Surrogate-model predictions

{"compound": "diamond cubic Si", "system": "As on a lattice site neighboring a vanadium interstitial defect", "method": "surrogate DFT-HSE06", "remark": "shallow levels aren't counted", "transition level ε(0/1+) measured from the VBM [eV]": 0.82}
{"compound": "monoclinic ZrHfO4", "space_group": "Pc, No. 7", "system": "Mg substitutional on Hf neighboring a Na interstitial defect, modeled as an ordered alloy", "method": "ML-predicted DFT-HSE06", "remark": "shallow levels aren't counted", "transition level ε(1-/1+) measured from the VBM [eV]": 0.9}
{"compound": "wurtzite GaN", "space_group": "P63mc", "system": "As on N's site next to interstitial Cr", "method": "ML-DFT-HSE06", "remark": "shallow levels aren't counted", "transition level ε(1+/2+) measured from the VBM [eV]": 1.75}
{"compound": "alpha-Al2O3", "space_group": "R-3c", "system": "Fe on Al's site next to Li on Al's site", "method": "ML-estimated DFT-HSE06", "remark": "shallow levels aren't counted", "transition level ε(2-/1-) measured from the VBM [eV]": 2.14}
{"compound": "A-type La2O3", "system": "C substitutional on O neighboring a Sc substitutional on La", "method": "estimated DFT-HSE06", "remark": "shallow levels aren't counted", "transition level ε(4+/6+) measured from the VBM [eV]": 2.45}
{"compound": "2H-MoS2", "space_group": "P63/mmc", "system": "W on Mo's site next to interstitial N", "method": "ML-predicted DFT-HSE06", "remark": "shallow levels aren't counted", "transition level ε(0/1+) measured from the VBM [eV]": 0.56}
{"compound": "monoclinic HfO2", "system": "Na substitutional on Hf neighboring a Sn substitutional on Hf", "method": "ML-predicted DFT-HSE06", "remark": "shallow levels aren't counted", "acceptor ionization energy (1-/0) [eV]": 0.85}
{"compound": "bixbyite In2O3", "system": "Mg substitutional on In neighboring an O self-interstitial", "method": "ML-predicted DFT-HSE06", "remark": "shallow levels aren't counted", "transition level ε(0/1+) measured from the VBM [eV]": 1.21}